crystal & symmetry & system & theory & remark & E$_{form}$ at the VBM (q = -1) [eV] \\
\hline
Li$_{2}$CdSnS$_{4}$ & Pmn2$_{1}$, #31 & interstitial H, Δμ at the growth limit of lowest defect ΔH$_{f}$ & ML-r²SCAN with HSE06 band edges & further charges may be stable & 4.24 \\
Ga$_{2}$SiSe & I$\bar{4}$2d, #122 & interstitial H, Δμ at the growth limit of lowest defect ΔH$_{f}$ & ML-r²SCAN with HSE06 band edges & further charges may be stable & 2.78 \\
SiO$_{2}$ & C2/c, #15 & P-for-Si substitution, Δμ at the growth limit of lowest defect ΔH$_{f}$ & ML-r²SCAN with HSE06 band edges & further charges may be stable & 8.54 \\
GeS & Pnma & Ga on Ge's site, in the growth that favours it most & ML-r²SCAN+rVV10 with HSE06 band edges & further charges may be stable & 1.74 \\
AlF$_{3}$ & R$\bar{3}$c, #167 & interstitial H, Δμ at the growth limit of lowest defect ΔH$_{f}$ & ML-r²SCAN with HSE06 band edges & further charges may be stable & 10.68 \\
RbCdCl$_{3}$ & Pnma, #62 & In-for-Cd substitution, Δμ at the growth limit of lowest defect ΔH$_{f}$ & ML-r²SCAN+rVV10 with HSE06 band edges & further charges may be stable & 4.70 \\
GeS2 & P42/nmc & Cl on S's site, in the growth that favours it most & ML-r²SCAN+rVV10 with HSE06 band edges & further charges may be stable & 2.78 \\
K$_{3}$NbO$_{4}$ & C2/c, #15 & W-for-Nb substitution, Δμ at the growth limit of lowest defect ΔH$_{f}$ & ML-r²SCAN with HSE06 band edges & further charges may be stable & 5.83 \\